Learned estimates of DFT results for materials that may not exist (not first-principles results):

Ge2VO3(PO4) (Cm) by ML-r2SCAN+U (remark: without LO-TO splitting) -> highest optical phonon frequency at Γ 1101 1/cm